{"formula": "amorphous Fe68B22Se10", "xc": "ML-DFT (r2SCAN)", "remark": "a learned potential made the glass", "ΔE_form [eV atom⁻¹]": -0.02}
{"formula": "Mo7N6", "sg": "R-3m", "xc": "ML-DFT (r2SCAN)", "direction-averaged coefficient of linear thermal expansion (CLTE) at 300 K [ppm/K]": 5.9}
{"formula": "CdInAsSe16S3", "sg": "P2/c", "case": "neutral S vacancy, at the S-rich extreme", "xc": "ML-r2SCAN+rVV10", "formation energy [eV]": 0.90}
{"formula": "TiNi14Si", "sg": "P4/mmm", "xc": "ML-DFT (r2SCAN)", "Drude plasma frequency [eV]": 3.24}